Learned estimates of DFT results for materials that may not exist (not simulated directly).

[ML-r2SCAN+rVV10] Pd2MoO5 [C2/m, No. 12], neutral O vacancy defect (Vac_O), oxygen-rich environment: defect formation energy = 3.22 eV
[ML-r2SCAN+rVV10] SnS2 [Fdd2, No. 43], neutral Sn vacancy defect (Vac_Sn), tin-rich environment: defect formation energy = 2.27 eV
[ML-r²SCAN] TaRe2 [Fd-3m], neutral Ta vacancy, Ta-rich: defect formation energy = 3.85 eV
[ML-r2SCAN+rVV10] Bi2GeSe4 [R-3m], neutral Ge vacancy, Ge-rich: defect formation energy = 0.85 eV
[ML-r²SCAN] Y4MnGa12 [Im-3m], neutral Ga vacancy, Ga-rich: defect formation energy = 0.97 eV
[ML-r2SCAN+rVV10] LiCd2InSe4 [Cm, No. 8], neutral Se vacancy defect (Vac_Se), selenium-rich environment: defect formation energy = 1.96 eV
[ML-r²SCAN] Ti8CO3 [Pmna, No. 53], neutral O vacancy defect (Vac_O), oxygen-rich environment: defect formation energy = 5.98 eV
[ML-r²SCAN] La6Co2N [P21/c], neutral La vacancy, La-rich: defect formation energy = 1.72 eV
[ML-r²SCAN] Ti3V3Pt2 [R32, No. 155], neutral Pt vacancy defect (Va_Pt), platinum-rich environment: defect formation energy = 5.40 eV
[ML-r²SCAN] Fr6PrCd3H15 [P42/mnm], neutral Fr vacancy, Fr-rich: defect formation energy = 2.43 eV
[ML-r²SCAN] TmOs [Pm-3m, No. 221], neutral Os vacancy defect (Vac_Os), osmium-rich environment: defect formation energy = 0.05 eV
[ML-r2SCAN+rVV10] In2Sn7 [P-31m], neutral Sn vacancy, Sn-rich: defect formation energy = 0.37 eV
[ML-r²SCAN] LaPd3Si2 [P6/mmm, No. 191], neutral Pd vacancy defect (Vac_Pd), palladium-rich environment: defect formation energy = 1.61 eV
[ML-r2SCAN+rVV10] HfS2 [P-3m1], neutral Hf vacancy, Hf-rich: defect formation energy = 8.62 eV
[ML-r²SCAN] RuOsP4 [P2/m, No. 10], neutral Ru vacancy defect (Vac_Ru), ruthenium-rich environment: defect formation energy = 4.31 eV
[ML-r²SCAN] Li2Al14Ag5Pd5 [Cmmm], neutral Al vacancy, Al-rich: defect formation energy = 0.95 eV
[ML-r²SCAN] HfNi [Pm-3m, No. 221], neutral Ni vacancy defect (Vac_Ni), nickel-rich environment: defect formation energy = 1.23 eV
[ML-r²SCAN] Mo2Nb3O10 [P2_1/c, No. 14], neutral O vacancy defect (Vac_O), oxygen-rich environment: defect formation energy = 5.20 eV
[ML-r²SCAN] ScAl(BO3)2 [P2/c], neutral O vacancy, O-rich: defect formation energy = 6.68 eV
[ML-r2SCAN+rVV10] AlAg4B3Te6Se2 [Pnma, No. 62], neutral Se vacancy defect (Vac_Se), selenium-rich environment: defect formation energy = 2.42 eV
[ML-r²SCAN] LiTl3O2 [P-1, No. 2], neutral O vacancy defect (Vac_O), oxygen-rich environment: defect formation energy = 2.82 eV
[ML-r²SCAN] Sr2Mg2PHF12 [I4/mcm, No. 140], neutral F vacancy defect (Vac_F), fluorine-rich environment: defect formation energy = 5.71 eV
[ML-r²SCAN] Sc5Pt2Se2 [Cmce, No. 64], neutral Pt vacancy defect (Vac_Pt), platinum-rich environment: defect formation energy = 3.40 eV
[ML-r²SCAN] Tb2Zr2Ge [P4/mbm, No. 127], neutral Tb vacancy defect (Vac_Tb), terbium-rich environment: defect formation energy = 2.22 eV